Compound, Case, Method, Remark, (+/0) thermodynamic transition level above the valence band edge [eV]
β-C2O4Zn, chlorine substituting for oxygen, ML-r²SCAN with HSE06 band edges, further charges may be stable, 3.20